Machine-learning estimates, not calculations

ML-estimated HSE06 predicts that Sc on Hf's site next to a vacancy of Hf in HfZrO4 [Pc] (an ordered alloy) has a binding energy (positive if they attract) (Sc_Hf(0) + v_Hf(0) → Sc_Hf–v_Hf(0)) of 0.74 eV.